Estimated by a model fitted to DFT

At the surrogate r2SCAN+rVV10 level, I4/mmm In(101) on Fm-3m Rb2PtCl6(111) (remark: this method failed a lab check: work of separation) shows an interface separation energy of 0.37 J/m².

At the surrogate r2SCAN+rVV10 level, Cmcm HfSi2(010) on I4/mmm TiH2(101) shows an interface separation energy of 2.66 J/m².

At the surrogate r2SCAN+rVV10 level, CoSi(110) on PrCd(110) shows an interface separation energy of 2.64 J/m².

According to surrogate r2SCAN+rVV10, ZrSi(001) on Nb2C(100) has an interface separation energy of 3.95 J/m².

At the surrogate r2SCAN+rVV10 level, RuAl(110) on TiB(210) (FeB structure) (remark: this method has passed no lab check, and failed one on pairs that react) shows a work of interfacial separation per unit area of 4.55 J/m².

At the surrogate r2SCAN+rVV10 level, Nb5N6(0001) on Pt(111) shows an interface separation energy of 3.65 J/m².

At the surrogate r2SCAN+rVV10 level, BaAg2(121) on trigonal GeO2(10-10) (remark: this method failed a lab check: work of separation) shows an interface separation energy of 2.23 J/m².

According to surrogate r2SCAN+rVV10, AlAsO4(10-12) on BeS(100) has an interface separation energy of 2.01 J/m².

At the surrogate r2SCAN+rVV10 level, LaGa2(0001) on LaZn5(0001) shows an interface separation energy of 2.4 J/m².

According to surrogate r2SCAN+rVV10, R3m NiS(02-21) on P-4m2 Ga2AsP(100) [zincblende (110)] (remark: this method failed a lab check: work of separation) has an interface separation energy of 1.15 J/m².

According to surrogate r2SCAN+rVV10, ZrH2(101) on Nb3Al2C(110) has an interface separation energy of 2.53 J/m².

At the surrogate r2SCAN+rVV10 level, an Al(111) coating on ruthenium diboride-structured OsB2(110) (remark: this method has passed no lab check, and failed one on pairs that react) shows a work of interfacial separation per unit area of 2.73 J/m².

According to surrogate r2SCAN+rVV10, Ni2Si(101) on Na(110) has an interface separation energy of 1.66 J/m².

At the surrogate r2SCAN+rVV10 level, Pm-3m FeRh(100) on Pm-3m LaAlO3(110) (remark: this method failed a lab check: work of separation) shows an interface separation energy of 1.95 J/m².

According to surrogate r2SCAN+rVV10, Pnnm CuSe2(010) on P-4m2 InGaSb2(112) [zincblende (110)] (remark: this method failed a lab check: work of separation) has an interface separation energy of 0.51 J/m².

At the surrogate r2SCAN+rVV10 level, Zr3AlN(001) on Ti2GaN(0001) shows an interface separation energy of 3.58 J/m².

According to surrogate r2SCAN+rVV10, HfB2(10-11) on cubic ZnS(110) (remark: this method failed a lab check: work of separation) has an interface separation energy of 1.42 J/m².

According to surrogate r2SCAN+rVV10, Fm-3m YSe(100) on Cmcm Hf3AlN(001) has an interface separation energy of 1.47 J/m².

According to surrogate r2SCAN+rVV10, V(100) on Mg2Sn(111) (remark: this method failed a lab check: work of separation) has an interface separation energy of 1.79 J/m².

According to surrogate r2SCAN+rVV10, Pm-3m TbZn(111) on Fm-3m SrO(100) (remark: this method failed a lab check: work of separation) has an interface separation energy of 1.23 J/m².

According to surrogate r2SCAN+rVV10, Ga4GeO8(001) on cubic CdS(100) has an interface separation energy of 0.64 J/m².

At the surrogate r2SCAN+rVV10 level, BeS(111)B on Ba4Ta2O9(0001) shows an interface separation energy of 1.39 J/m².

According to surrogate r2SCAN+rVV10, YCo5(10-10) on ZnSiN2(100) (remark: this method failed a lab check: work of separation) has an interface separation energy of 2.55 J/m².

According to surrogate r2SCAN+rVV10, PtSi(100) on PtS(100) (remark: this method failed a lab check: work of separation) has an interface separation energy of 2.41 J/m².

At the surrogate r2SCAN+rVV10 level, SrCuAs(0001) on HfS2(0001) shows an interface separation energy of 0.97 J/m².

At the surrogate r2SCAN+rVV10 level, IrGe(001) on AuSn(10-10) shows an interface separation energy of 2.22 J/m².

According to surrogate r2SCAN+rVV10, Ir3Si(110) on Ru5Si3(110) has an interface separation energy of 5.18 J/m².

According to surrogate r2SCAN+rVV10, BaPd(010) on Pm(0001) has an interface separation energy of 1.3 J/m².

According to surrogate r2SCAN+rVV10, ZnCl2(010) on BP(110) has an interface separation energy of 0.56 J/m².

At the surrogate r2SCAN+rVV10 level, HfRu(111) on ScRh3(111) shows an interface separation energy of 4.09 J/m².

According to surrogate r2SCAN+rVV10, NbBO4(100) on CuGaSe2(101) has an interface separation energy of 0.41 J/m².

At the surrogate r2SCAN+rVV10 level, Ni2In3(01-11) on ScSi(010) shows an interface separation energy of 1.8 J/m².